Estimates for ideal, clean interfaces

We ran ML-estimated r2SCAN+rVV10 on I4/mcm Ta2Si(101) on I4/mcm CoSn2(101) and found that its interfacial work of separation is 3.2 J/m^2.
When Mo5Si3(101)/SrMg2Bi2(0001) is calculated with ML-estimated r2SCAN+rVV10 (remark: this method failed a lab check: work of separation), the interfacial work of separation is 1.7 J/m^2.
We ran ML-estimated r2SCAN+rVV10 on Pm-3m YZn(100) on P63/mmc Ta3AlC2(0001) and found that its interfacial work of separation is 3.7 J/m^2.
When the interface between Ir(111) and K-ended KMgF3(001) (cubic perovskite structure) is calculated with ML-estimated r2SCAN+rVV10 (remark: this method failed a lab check: a work of adhesion's change between two substrates), the interfacial work of separation is 0.4 J/m^2.
When Tc(0001)/P2O5(100) is calculated with ML-estimated r2SCAN+rVV10 (remark: this method failed a lab check: work of separation), the interfacial work of separation is 0.5 J/m^2.
We ran ML-estimated r2SCAN+rVV10 on β-Co(111)/Na(111) and found that its interfacial work of separation is 1.5 J/m^2.
We ran ML-estimated r2SCAN+rVV10 on Cu2GeTe3(010)/TiC(100) and found that its interfacial work of separation is 1 J/m^2.
We ran ML-estimated r2SCAN+rVV10 on Ba3SnO(100)/CoPt(001) and found that its interfacial work of separation is 2.6 J/m^2.